Surrogate-model predictions

estimated r2SCAN+rVV10 run on CuZn (110) deposited on Ti-terminated Ti3AlC2 (0001) (312 MAX structure) (remark: this method has passed no lab check, and failed one on pairs that react) finished: work of separation = 3.8 J m⁻²
estimated r2SCAN+rVV10 run on Gd2BiO2 (001) [I4/mmm]/ErSb (100) [Fm-3m] stack finished: work of separation = 1.72 J m⁻²
estimated r2SCAN+rVV10 run on TaSi2 (0001) [P6422]/AlGaAs2 (100) [P-4m2] [zincblende (110)] stack (remark: this method failed a lab check: work of separation) finished: work of separation = 1.7 J m⁻²
estimated r2SCAN+rVV10 run on TiC (100) [Fm-3m]/YPt3 (100) [Pm-3m] stack finished: work of separation = 3.22 J m⁻²
estimated r2SCAN+rVV10 run on Ti5Si3 (0001) [P63/mcm]/LiZn (111) [Fd-3m] stack finished: work of separation = 2.6 J m⁻²
estimated r2SCAN+rVV10 run on NbAs (103) [I41md]/Cu (100) [Fm-3m] stack finished: work of separation = 2.36 J m⁻²
estimated r2SCAN+rVV10 run on Fd-3m ScNi2(111) on Pmmn RuB2(100) finished: work of separation = 4.73 J m⁻²
estimated r2SCAN+rVV10 run on K2PdCl4 (201) [P4/mmm]/Ge4As2Te7 (0001) [R-3m] stack finished: work of separation = 0.19 J m⁻²
estimated r2SCAN+rVV10 run on P63/mmc Os(0001) on Pnma TlAgTe(001) (remark: this method failed a lab check: work of separation) finished: work of separation = 2.11 J m⁻²
estimated r2SCAN+rVV10 run on Ti4O5 (101) [I4/m]/Hf3AlN (001) [Cmcm] stack finished: work of separation = 3.09 J m⁻²
estimated r2SCAN+rVV10 run on ZrIr3 (100) [Pm-3m]/Ta2GaC (0001) [P63/mmc] stack finished: work of separation = 6.92 J m⁻²
estimated r2SCAN+rVV10 run on PdAs2 (110) [Pa-3]/Gd2BiO2 (103) [I4/mmm] stack finished: work of separation = 1.27 J m⁻²
estimated r2SCAN+rVV10 run on Cs2ZrCl6 (100) [Fm-3m]/Sr3P2O8 (01-12) [R-3m] stack finished: work of separation = 0.25 J m⁻²
estimated r2SCAN+rVV10 run on Bi2MoO6 (100) [Pca21]/NaN3 (01-12) [R-3m] stack finished: work of separation = 0.49 J m⁻²
estimated r2SCAN+rVV10 run on MgAl2O4 (111) [Fd-3m]/AlGa3N4 (010) [Cm] [wurtzite (11-20)] stack finished: work of separation = 2.28 J m⁻²
estimated r2SCAN+rVV10 run on P21/m Ir4Si5(001) on Pnma TiB(001) finished: work of separation = 3.91 J m⁻²
estimated r2SCAN+rVV10 run on P63/mmc PtSn(10-10) on I4/mmm In(110) finished: work of separation = 1.6 J m⁻²
estimated r2SCAN+rVV10 run on MnSb (10-10) [P63/mmc]/Nb2Se (100) [C2/m] stack finished: work of separation = 1.44 J m⁻²
estimated r2SCAN+rVV10 run on Pm-3m ScPd3(100) on R-3c Zr3O(10-11) finished: work of separation = 3.8 J m⁻²
estimated r2SCAN+rVV10 run on ZrN (100) [Fm-3m]/CsN3 (100) [I4/mcm] stack (remark: this method failed a lab check: work of separation) finished: work of separation = 1.1 J m⁻²
estimated r2SCAN+rVV10 run on Ta2Ni (101) [I4/mcm]/AuZn (100) [Pm-3m] stack finished: work of separation = 3.96 J m⁻²
estimated r2SCAN+rVV10 run on AgAlSe2 (110) [I-42d]/CaSnO3 (10-14) [R-3] stack finished: work of separation = 1.19 J m⁻²
estimated r2SCAN+rVV10 run on P6/mmm YSi2(10-10) on P-43m Cu3TaS4(110) (remark: this method failed a lab check: work of separation) finished: work of separation = 0.85 J m⁻²
estimated r2SCAN+rVV10 run on P-4m2 CdZnTe2(112) [zincblende (110)] on Imma Zn2SnO4(001) [spinel (100)] finished: work of separation = 0.8 J m⁻²
estimated r2SCAN+rVV10 run on Pd (110) [Fm-3m]/Cs2S3 (010) [Cmc21] stack (remark: this method failed a lab check: work of separation) finished: work of separation = 1.23 J m⁻²
estimated r2SCAN+rVV10 run on Im-3m Cr(100) on Fm-3m ThN(100) finished: work of separation = 1.88 J m⁻²
estimated r2SCAN+rVV10 run on Y2C3 (100) [I-43d]/YSe (100) [Fm-3m] stack finished: work of separation = 1.34 J m⁻²
estimated r2SCAN+rVV10 run on TaNi2 (001) [I4/mmm]/Ti (0001) [P63/mmc] stack finished: work of separation = 4.81 J m⁻²
estimated r2SCAN+rVV10 run on NbRu (101) [P4/mmm]/Pt (110) [Fm-3m] stack finished: work of separation = 5.27 J m⁻²
estimated r2SCAN+rVV10 run on Cu3Ge (100) [Pmmn]/Sb (0001) [R-3m] stack finished: work of separation = 0.87 J m⁻²
estimated r2SCAN+rVV10 run on PaAs (100) [Fm-3m]/SiO2 (001) [P41212] stack (remark: this method failed a lab check: work of separation) finished: work of separation = 1.79 J m⁻²
estimated r2SCAN+rVV10 run on SnO2 (101) [P42/mnm]/ZnTe (110) [F-43m] stack finished: work of separation = 0.59 J m⁻²